# Learned estimates of DFT results for materials that may not exist (not first-principles results)

CaIrInGa (C2/m); ML-r2SCAN meta-GGA; Young's modulus 79 GPa
Sr₅Ti₄ZrAl₁₀ (P4/n); ML-r2SCAN+rVV10; Young's modulus 89 GPa
InNiGe₃ (R3̄m); ML-r2SCAN meta-GGA; Young's modulus 100 GPa
Y₃Ti₇Ga₃Se₃ (P6̄2m); ML-r2SCAN+rVV10; Young's modulus 162 GPa
Lu₃V₁₂AsO₃₆ (Pm); ML-r2SCAN meta-GGA; Young's modulus 63 GPa
PtPdZn (F-43m); ML-r2SCAN meta-GGA; Young's modulus 131 GPa
ZnCu₆Ag (R3̄m); ML-r2SCAN meta-GGA; Young's modulus 116 GPa
FeTaBi (Pmn21); ML-r2SCAN+rVV10; Young's modulus 153 GPa
Y₂Fe₄Pt₇Pb₂W (P3m1); ML-r2SCAN meta-GGA; Young's modulus 122 GPa
YAl3Ge3 (R-3); ML-r2SCAN+rVV10; Young's modulus 113 GPa
KMo₂Sb₂ (I4/mmm); ML-r2SCAN+rVV10; Young's modulus 58 GPa
TiIr₃Zn₂ (Cmmm); ML-r2SCAN meta-GGA; Young's modulus 278 GPa
Zr₂Rh₅Ir (I4/mmm); ML-r2SCAN meta-GGA; Young's modulus 328 GPa
Co6BeSi12 (Cm); ML-r2SCAN meta-GGA; Young's modulus 236 GPa
MoBe₁₃ (Fm3̄c); ML-r2SCAN meta-GGA; Young's modulus 312 GPa
Ra₁₄Mg₇Ge₂Se₂₁S₃ (P2₁/c); ML-r2SCAN+rVV10; Young's modulus 51 GPa
Sc₂Si₂InRu₃ (Cm); ML-r2SCAN meta-GGA; Young's modulus 185 GPa
RbCoO₂ (Pna2₁); ML-r2SCAN+U; Young's modulus 55 GPa
CoTm₂N₃ (R3̄m); ML-DFT (PBEsol); Young's modulus 290 GPa
Tb₂CuSi₄O₁₂ (P1̄); ML-r2SCAN meta-GGA; Young's modulus 131 GPa
NaZr3O2P2 (R-3m); ML-r2SCAN meta-GGA; Young's modulus 152 GPa
TaOsIrPd (R3̄m); ML-r2SCAN meta-GGA; Young's modulus 384 GPa
CaFeNi2In4 (Amm2); ML-r2SCAN meta-GGA; Young's modulus 94 GPa
Y₁₃Zr₂Zn₆Sb₁₈Rh₂₁ (P6/mmm); ML-r2SCAN meta-GGA; Young's modulus 135 GPa
La₁₁V₄O₂₆ (P1); ML-r2SCAN+U; Young's modulus 109 GPa
Ti₆GaGe₅Sb₄Te₂ (Pmm2); ML-r2SCAN meta-GGA; Young's modulus 156 GPa
LaCu₃Ba₄O₁₂ (P1); ML-r2SCAN meta-GGA; Young's modulus 97 GPa
La₆GaP₂Te₃ (C2/m); ML-r2SCAN+rVV10; Young's modulus 87 GPa
CuAlGe2As4 (I-42m); ML-r2SCAN meta-GGA; Young's modulus 111 GPa
CuHfRuO₆ (P4₂nm); ML-r2SCAN meta-GGA; Young's modulus 211 GPa
LuCu₃Te₃ (R3̄); ML-r2SCAN+rVV10; Young's modulus 56 GPa
Rh₄Ir₂GaSi (P4̄m2); ML-r2SCAN meta-GGA; Young's modulus 322 GPa